Surrogate-model predictions

## HZO (space group Pc), pair made of substitutional lithium on the hafnium site and substitutional scandium on the hafnium site (LiHf–ScHf), atomically ordered alloy
estimated DFT-HSE06 results
E_b (isolated defects minus complex) for (Li_Hf–Sc_Hf) (q = +1) from Li_Hf (q = +1) + Sc_Hf (q = 0): 1.04 eV

## m-hafnia, pair made of substitutional yttrium on the hafnium site and a missing hafnium atom (YHf–VHf)
surrogate DFT-HSE06 results
E_b (isolated defects minus complex) for (Y_Hf–v_Hf) (q = 0) from Y_Hf (q = -1) + v_Hf (q = +1): 0.67 eV

## 4H-silicon carbide (space group P63mc), pair made of substitutional chlorine on the carbon site and substitutional titanium on the silicon site (ClC–TiSi)
surrogate DFT-HSE06 results
E_b (isolated defects minus complex) for (Cl_C–Ti_Si) (q = 0) from Cl_C (q = 0) + Ti_Si (q = 0): 1.44 eV